To the reader: each result here is what a machine-learned model estimates the named functional would give, not a calculation or measurement. Some random noise has been added.

The ML-hybrid DFT (HSE06) number for the binding energy (positive if they attract) (between neutral defects) of a pair made of an interstitial aluminum atom and an interstitial silver atom (Al_i–Ag_i) in diamond (C) is 2.9 eV.
As for TiN(001) in contact with Ta-terminated Ta₂AlC(0001) across an interface containing 7.2 nitrogen atoms per square nanometre (remark: not checked against measurements), the relaxed work of separation (impurity left on the energetically preferred surface) with ML-DFT (r2SCAN) comes out at 1.0 J m-2.
Note that the ML-hybrid DFT (HSE06) complex binding energy (> 0 is attractive) for neutral defects for the Ag(Ge)-Zn(Ge) complex in diamond-cubic Ge (Fd-3m) is 0.9 eV.
For a system consisting of Scᵢ-Bi_{Si} in zinc-blende SiGe (F4̄3m, ordered alloy), the ML-hybrid DFT (HSE06) binding energy for neutral pair from neutral constituents (positive if bound) is about 0.20 eV.
For a system consisting of Tl(0001) on CoSi(001) with 1.1e15 atoms/cm² of zirconium where the two meet (remark: this method has passed no lab check, and failed one on pairs that react), the ML-r2SCAN+rVV10 relaxed film-substrate work of separation is 2.11 J m-2.
If you need the relaxed separation work for an overlayer of Ta(110) on Ti₅Si₃(101̄0) with 1 ML of sulfur at the buried interface (remark: not checked against measurements), ML-DFT (r2SCAN) gives about 2.1 J m-2.
For the complex binding energy (isolated defects minus complex) for neutral pair from neutral constituents of the Co-Se pair (Co_i–Se_Si) in zinc blende SiGe (F-43m, alloy in an ordered configuration), ML-hybrid DFT (HSE06) yields 0.4 eV.
With ML-hybrid DFT (HSE06), the binding energy Eb for neutral defects (energy released on pairing) for the Mo–H complex (Mo(i)–H(Si)) in diamond cubic Si is 2.8 eV.
We report the ML-hybrid DFT (HSE06) Eb (energy released on pairing) for neutral defects for the Li-Zr pair (Li_Ge–Zrᵢ) in α-Ge as 2.3 eV.
For the vacancy–C complex (Va_Ga–C_i) in zincblende gallium monophosphide, ML-hybrid DFT (HSE06) gives the E_bind for neutral pair from neutral constituents (isolated defects minus complex) as about 3.9 eV.
Within ML-DFT (r2SCAN), the interfacial segregation energy (energy at the preferred interface site, taking the semiconductor interior as zero) for carbon occupying one Si site at the interface of Si(111) with an overlayer of Zr₅Si₃ (remark: an idealized interface) comes to -0.98 eV.
Note on an overlayer of Nb(110) on Pb-terminated PbTiO₃(100) with 0.56 ML of hydrogen at the buried interface (remark: not checked against measurements): work of separation (relaxed, with the impurity staying on whichever surface gives the lower energy) with ML-DFT (r2SCAN) is 0.4 J m-2.
System: a single tin atom replacing Si at the boundary between Si(110) and a film of ZrGa (remark: an idealized interface); functional: ML-DFT (r2SCAN); interface segregation energy (referenced to the dopant inside the semiconductor, negative if the best interface site attracts it): -0.3 eV.
